Surrogate-model predictions

Task: estimate the ML-predicted r2SCAN+rVV10 result for a film of SmSI(0001) on CsN3(110).
Answer: interfacial work of separation 0.15 J m-2

Task: estimate the ML-predicted r2SCAN+rVV10 result for a film of NiSb2(010) on RbHoSe2(10-14) (remark: this method failed a lab check: work of separation).
Answer: interfacial work of separation 0.4 J m-2

Task: estimate the ML-predicted r2SCAN+rVV10 result for a film of BaPd(010) on AgI(100) (remark: this method failed a lab check: work of separation).
Answer: interfacial work of separation 1.29 J m-2

Q: What does ML-predicted r2SCAN+rVV10 give for a film of Bi2Ir2O7(110) on SrZrN2(10-14) (remark: this method failed a lab check: work of separation)?
A: The interfacial work of separation is 2.56 J m-2.

Task: estimate the ML-predicted r2SCAN+rVV10 result for a film of SnO(001) on Ba2PdF6(100).
Answer: interfacial work of separation 0.29 J m-2

Task: estimate the ML-predicted r2SCAN+rVV10 result for a film of Th3N4(0001) on YCuO2(10-10).
Answer: interfacial work of separation 1.56 J m-2

Task: estimate the ML-predicted r2SCAN+rVV10 result for a film of Tc(0001) on Si(110) (remark: this method failed a lab check: work of separation).
Answer: interfacial work of separation 3.85 J m-2

Task: estimate the ML-predicted r2SCAN+rVV10 result for a film of MgCu2(100) on Hf2S(0001).
Answer: interfacial work of separation 3.29 J m-2

Task: estimate the ML-predicted r2SCAN+rVV10 result for a film of MnAl(001) on SrTl(100).
Answer: interfacial work of separation 2.24 J m-2

Q: What does ML-predicted r2SCAN+rVV10 give for P6/mmm HfB2(10-11) on P6/mmm TaB2(10-12)?
A: The interfacial work of separation is 3.28 J m-2.

Task: estimate the ML-predicted r2SCAN+rVV10 result for P-6m2 TaN(11-20) on R-3m YOF(01-12) (remark: this method failed a lab check: work of separation).
Answer: interfacial work of separation 1.44 J m-2

Q: What does ML-predicted r2SCAN+rVV10 give for a film of In(110) on Al(111)?
A: The interfacial work of separation is 1.22 J m-2.

Task: estimate the ML-predicted r2SCAN+rVV10 result for a film of Ni3C(10-14) on Nb2Se(100).
Answer: interfacial work of separation 2.86 J m-2

Task: estimate the ML-predicted r2SCAN+rVV10 result for a film of HfH2(112) on BP(100) (remark: this method failed a lab check: work of separation).
Answer: interfacial work of separation 3 J m-2

Q: What does ML-predicted r2SCAN+rVV10 give for a film of MnIr(112) on LaRh2(100)?
A: The interfacial work of separation is 3.76 J m-2.

Q: What does ML-predicted r2SCAN+rVV10 give for a film of FeNi(100) on CoSn2(101)?
A: The interfacial work of separation is 2.92 J m-2.